Estimated by a model fitted to DFT

We ran estimated r2SCAN+rVV10 on P4/mmm Sr2Nb5O9(001) on Pm-3m BaSnO3(100) (remark: this method failed a lab check: work of separation) and found that its interfacial work of separation is 3.37 J/m².

When the FeNi(001)/cubic C(111) interface is calculated with estimated r2SCAN+rVV10 (remark: this method failed a lab check: work of separation), the interfacial work of separation is 4.92 J/m².

We ran estimated r2SCAN+rVV10 on Cmcm CaAg(001) on P63/mmc Nd(0001) and found that its interfacial work of separation is 1.45 J/m².

We ran estimated r2SCAN+rVV10 on the ZnF2(100)/InGaP2(100) [zincblende (110)] interface and found that its interfacial work of separation is 1.01 J/m².